1. a-SiO2/a-HfO2 (oxide layer: 75% Bi + 25% Ga): ML-DFT (r2SCAN) (remark: a learned potential made the glass; this method failed a lab check; the HfO2 is largely crystalline) gate threshold voltage shift -0.571 V